# Learned estimates of DFT results for possibly hypothetical materials

We ran ML-r2SCAN on the (01-12) surface of NaEu2Si7Ge14Ir9 (R-3c) and found that its work function is 4.33 eV.